Ti3IrB4(001) surface (Pmmm) | ML-RPBE | CO adsorption energy using the revised PBE functional of Hammer, Hansen and Nørskov -2.6 eV